# Learned estimates of DFT results for possibly hypothetical materials (not first-principles results)

ML-HSE gives Li₂BeCl₄ (Fddd, No. 70) a clamped-ion dielectric permittivity ε(∞) of 2.70.
ML-r2SCAN+rVV10 predicts that Nb₄Si₃N (P6₃/mmc, No. 194) has an estimated bandgap of 0.00 eV.
ML-r2SCAN+U, with PBEsol+U's ε∞ gives Na₅Rh₃Sb₂O₁₀ (P1, No. 1) a static εr of 13.8.
ML-r²SCAN predicts that a (103)-oriented SrCo₂P₂ surface (I4/mmm, No. 139) has a work function φ of 3.63 eV.
ML-r²SCAN gives Ca₂TiNbO₆ (P2₁/m, No. 11) (at 300 K) a κL (isotopically pure) of 5.5 W/(m K).
ML-r²SCAN predicts that Bi at infinite dilution in body-centered cubic nickel has an enthalpy of dissolution of the solute from its elemental form of 1.87 eV.
ML-r²SCAN predicts that the (10-10) surface of Ti3Ta3Ir2 (R32) has a specific surface energy of 2.74 J m⁻².
ML-r2SCAN+rVV10 predicts that monolayer MoSSe (S side down) on VSe2 has an ideal work of separation (unrelaxed) of 0.31 J m⁻².
ML-r2SCAN+rVV10 with HSE06 band edges predicts that a Ru₂Si (001)/AlN (101̄0) stack (remark: this method failed a lab check) has a φBn of 2.89 eV.
ML-r²SCAN gives a film of PdCu₃ on In₂AsP (110) a specific interface energy γi of 0.58 J m⁻².
ML-r²SCAN gives LiCo₃Ni₄H₂ (P3̄m1, No. 164) an estimated bandgap of 0.00 eV.
an ML model of the study of adsorption in HSE06 (starting from r2SCAN's structures) gives a (151)-oriented Ti₁₈Mn₁₄PtN₂₄ surface (Cmmm, No. 65) an O adsorption energy (HSE06) of -0.55 eV.
ML-HSE gives the (110) surface of BaInAlSe4 (P4/nbm) (from the bulk band edges) an ionization potential (IP) of 4.58 eV.
ML-r²SCAN gives SrHf6Zr3Si16 (P-6) a ħω_p of 3.03 eV.
ML-GGA-PBEsol gives La2Sc2Pt2O (P4mm) a bulk modulus K of 100 GPa.
ML-r2SCAN+rVV10 gives a neutral O vacancy in SiO2 (P-3m1) (O-rich) a defect formation energy of 5.92 eV.
ML-r²SCAN predicts that a (100)-oriented BaYScTe₄ surface (Pnma, No. 62) has a specific surface energy of 0.43 J m⁻².
ML-r2SCAN, from the Fermi surface gives Mo10Hf3Al (P4/mmm) a mean plasma energy ħω_p of 4.02 eV.
ML-r2SCAN+rVV10 gives Ca₅Bi₃ (P6₃/mcm, No. 193) (remark: without LO-TO splitting) a highest Γ-point phonon frequency of 233 cm^-1.
ML-r2SCAN with HSE06's shift gives amorphous Si58Zr29Ba13 oxide (remark: a learned potential made the glass; this method failed a lab check) an estimated E_Tauc of 5.81 eV.
ML-r2SCAN+rVV10 gives Re(0001) on V-ended V3Si(001) (A15 structure) (remark: this method failed a lab check) a work of separation of 4.87 J m⁻².
ML-r²SCAN gives Pb₄Hf₃GeO₁₂ (Pm, No. 6) a shear modulus G of 67 GPa.
an ML model of a dielectric-dependent hybrid with spin–orbit coupling predicts that the KTaO₃/LaYO₃ heterojunction, coherently strained to (001)-oriented La₀.₅Bi₀.₅LuO₃ (remark: this method failed a lab check) has a valence band offset of the first layer with respect to the second layer of 0.25 eV.
ML-r2SCAN+rVV10, averaged at 300 K predicts that Li2PdF6 (P-3m1) has an average effective mass of holes of 5.1 mₑ.